Estimated by a model fitted to DFT

R-3m CuGaO2(01-12) on P4/nmm AgLaOS(001)
functional: ML-r2SCAN+rVV10
work of separation: 0.84 J/m²